A fitted model's guesses for real and hypothetical materials

compound & space group & case & theory & remark & result \\
\hline
amorphous Ge89Hf11 oxide & - & - & ML-r²SCAN with HSE06's shift & a learned potential made the glass; this method failed a lab check & predicted Tauc optical gap 4.9 eV \\
monoclinic NaSbSeS & No. 9 & - & ML-r2SCAN & - & r2SCAN-BTE orientationally averaged lattice thermal conductivity at room temperature in the isotopically pure limit 0.8 W m⁻¹ K⁻¹ \\
SrLaCuN2 & I41/amd & - & ML-r2SCAN & - & low-frequency dielectric constant 39 \\
(001) orthorhombic Ti₆RhIr surface & No. 65 & - & ML-r2SCAN & - & surface energy γ 2.2 J m⁻² \\
LaZn on H-terminated diamond(111) & - & - & ML-r²SCAN with HSE06 band edges & this method failed a lab check & n-type barrier height 3.6 eV \\
orthorhombic NaNd₂SbO₆ & No. 25 & - & ML-r2SCAN & - & mh* 4 m0 \\
Rh4Sn3P & Pm & - & ML-r2SCAN & - & predicted bandgap energy 0.0 eV \\
(011) orthorhombic LaGa₃C₃ surface & No. 62 & - & ML-r2SCAN & - & surface energy γ 1.1 J m⁻² \\
film of Ir(001) on Mo₂C(101) & - & - & ML-r²SCAN+rVV10 & this method failed a lab check & work of separation 5.0 J m⁻² \\
Ba2LuIO4 & P4/mmm & (100) surface & ML-r2SCAN & - & IP 4.2 eV \\
monoclinic Cs₂Mo₃O₁₀ & No. 15 & - & ML-r²SCANh & - & low-frequency dielectric constant 7 \\
monoclinic Ba₂PdIrO₆ & No. 12 & - & ML-r²SCAN and HSE06 & - & low-frequency dielectric constant 17 \\